# Predictions of a model fitted to DFT for materials that may not exist

## amorphous As14S70Te16
ML-r2SCAN+D3 results
remark: a learned potential made the glass
estimated bandgap without tail states: 1.57 eV

## amorphous Al76Si24 oxide
ML-HSE06 results
remark: a learned potential made the glass
estimated bandgap energy with band tails included: 5.44 eV

## amorphous As68Al23Ti9 oxide
ML-HSE06 results
remark: a learned potential made the glass
estimated bandgap energy with band tails included: 4.52 eV

## a-AsTeS (atomic ratio As:Te:S = 19:2:79)
ML-HSE06 results
remark: a learned potential made the glass
estimated bandgap without tail states: 2.78 eV

## a-SiS (atomic ratio Si:S = 21:79)
ML-r2SCAN+D3 results
remark: a learned potential made the glass
estimated bandgap without tail states: 2.84 eV

## a-GaGeSbSe (atomic ratio Ga:Ge:Sb:Se = 54:13:5:28)
ML-r2SCAN+D3 results
remark: a learned potential made the glass
estimated bandgap without tail states: 1.55 eV

## a-Si–La–Al–O (19.5 at.% Si, 15.5 at.% La, 1.1 at.% Al and 63.9 at.% O)
ML-r2SCAN results
remark: a learned potential made the glass
estimated bandgap energy with band tails included: 4.56 eV

## a-GeAsTeSe (atomic ratio Ge:As:Te:Se = 14:38:11:37)
ML-r2SCAN+D3 results
remark: a learned potential made the glass
estimated bandgap without tail states: 1.44 eV

## amorphous Ge22Te78
ML-HSE06 results
remark: a learned potential made the glass
estimated bandgap without tail states: 1.24 eV

## a-Y–Ge–Al–O (13.8 at.% Y, 13.1 at.% Ge, 10.5 at.% Al and 62.6 at.% O)
ML-HSE06 results
remark: a learned potential made the glass
estimated bandgap energy with band tails included: 5.01 eV

## a-Mg–Si–Sc–O (25.8 at.% Mg, 14 at.% Si, 2.5 at.% Sc and 57.6 at.% O)
ML-r2SCAN results
remark: a learned potential made the glass
estimated bandgap energy with band tails included: 4.15 eV

## a-Si–Sr–O–N (26.7 at.% Si, 15 at.% Sr, 37.9 at.% O and 20.4 at.% N)
ML-r2SCAN results
remark: a learned potential made the glass
estimated bandgap energy with band tails included: 3.24 eV